Compound & Space group & System & Theory & Remark & Result \\
\hline
amorphous Fe53Al36Co11 & - & - & ML-r2SCAN & a learned potential made the glass; the modulus is about 15% above a fully relaxed glass's & Young modulus 142 GPa \\
Cd4MnS5 & R3m, #160 & - & ML-HSE06 & - & electronic dielectric constant 5.10 \\
22.7Ta2O5-42.9SrO-34.4HfO2 glass (mol%) & - & - & ML-r2SCAN+rVV10 & a learned potential made the glass & Young modulus 84 GPa \\
Ca4P2BrF & P2/m & (100) surface, from the bulk band edges & ML-HSE06 & - & ionization potential 3.99 eV \\
cubic CsHgF3 (100)/hexagonal CuI (10-10) interface & - & - & ML-r2SCAN+rVV10 & this method failed a lab check & work of separation per unit area 0.70 J/m² \\
crystalline Mo3Mg on amorphous HfSiO4 & - & - & ML-r2SCAN & a learned potential made the glass & unrelaxed work of adhesion 1.83 J/m² \\
SmGaO3 (0001) surface & P63cm, #185 & from the bulk band edges & ML-r2SCAN & 4f levels left out & ionization potential 6.28 eV \\
Cu2PGaInSe5 & P1, #1 & - & ML-r2SCAN & - & predicted E_gap 0.50 eV \\
Zn2Ge2AsP3 & C2, #5 & - & ML-r2SCAN & without LO-TO splitting & highest Γ-point phonon frequency 384 cm^-1 \\
film of HfGa3 on CdSe (000-1) & - & - & ML-r2SCAN & - & interfacial energy per unit area (γ_int) 0.45 J/m² \\
Ba0.5Pb0.5Zr0.5Sn0.5O3/Y0.5La0.5LuO3 heterostructure (substrate: SrZr0.5Ti0.5O3(001)) & - & - & an ML model of a dielectric-dependent hybrid with spin–orbit coupling & this method failed a lab check & conduction band offset E_c(La0.5Y0.5LuO3) − E_c(Ba0.5Pb0.5Zr0.5Sn0.5O3) 2.61 eV \\
Cs7Rb8Bi16Ru & P-3m1, #164 & - & ML-r2SCAN & - & ε_∞ (r2SCAN) 8.01 \\
La3FeCoSn6P6 & R-3m & - & ML-r2SCAN & - & predicted E_gap 0.00 eV \\
β-Ga0.5Al1.5O3/β-Ga1.25Al0.75O3 heterostructure (substrate: β-Al0.25Ga1.75O3(001)) & - & - & an ML model of a dielectric-dependent hybrid with spin–orbit coupling & this method failed a lab check & conduction band offset E_c(β-Al0.75Ga1.25O3) − E_c(β-Al1.5Ga0.5O3) -0.66 eV \\
MnCoAl5 & Cmcm, #63 & neutral Mn vacancy (VMn), under manganese-rich conditions & ML-r2SCAN & - & formation energy E_f 1.33 eV \\
KSb0.5Ta0.5O3/NaTaO3 heterostructure (substrate: KTa0.5Sb0.5O3(001)) & - & - & an ML model of a dielectric-dependent hybrid with spin–orbit coupling & this method failed a lab check & valence band offset E_v(KTa0.5Sb0.5O3) − E_v(NaTaO3) -0.28 eV \\